Compound, Space group, Theory, Remark, Predicted band gap [eV]
C10H18Cl4VNi4, P-1, ML-HSE06, -, 2.74
C2Cs2F2O6PoSn3, R3m, ML-PBE0, -, 2.81
Ba2ErScSe5, Cmc2_1, ML-HSE06, 4f levels left out, 2.06
CuO4Tc, Fd-3m, ML-HSE06, -, 1.88
La2MgCN4, C222, ML-HSE06, -, 2.21
AgMnScCl6, C2/m, ML-HSE06, -, 3.83
Na3TaCu3Te6Au, P-43m, ML-HSE06, -, 1.83
C6InN13Ti3, Pbcn, ML-HSEsol, -, 2.36
MgRu2Te5, Pca2_1, ML-HSE06, -, 1.01
F6FeNp, C2/m, ML-HSE06, -, 2.82
HgIO6Y, P312, ML-GW (G0W0 from r²SCAN), -, 3.33
GeMgTe4Zn, I-4, ML-DD-r²SCANH with spin-orbit coupling, -, 1.43